Neural-network predictions for possibly hypothetical materials.

When C32H37BrO5 (P1) is calculated with ML-r2SCAN+rVV10, the m_e* is 13.0 mₑ.
When NaCa2SbCl8 (P2/m, monoclinic) is calculated with ML-r2SCAN+rVV10, the m_e* is 1.48 mₑ.
When BaP2N4 (P6322, hexagonal) is calculated with ML-r2SCAN+rVV10, the m_e* is 0.85 mₑ.
When Cs2TiOF4 (Pc) is calculated with ML-r²SCAN, the m_e* is 23.2 mₑ.
We ran ML-r2SCAN+rVV10 on KCrZrS4 (P2/m, monoclinic) and found that its m_e* is 0.92 mₑ.
We ran ML-r²SCAN on KNbWO6 (Imma, orthorhombic) and found that its m_e* is 1.33 mₑ.
We ran ML-r²SCAN on As4ON6 (Pnnm, orthorhombic) and found that its m_e* is 0.49 mₑ.
When Zr2W2Se3O5 (Imma) is calculated with ML-r2SCAN+rVV10, the m_e* is 0.70 mₑ.